BeSnP2(110) (space group I-42d) by ML-r2SCAN meta-GGA → ionization energy 5.52 eV
PbAg2SiS4 (space group P3221), (10-10) surface by ML-r2SCAN meta-GGA → ionization energy 5.61 eV